{"compound": "TaNbSi2Ge3N10", "space_group": "R3, No. 146", "method": "ML-r2SCAN", "estimated E_gap [eV]": 2.06}
{"compound": "ordered CdS0.875Se0.125", "space_group": "F-43m, No. 216", "system": "interstitial Cd (Cd_{i}) diffusion, ion charge: 2, path: the easiest", "method": "ML-HSE06 on a learned potential's paths", "migration energy [eV]": 0.65}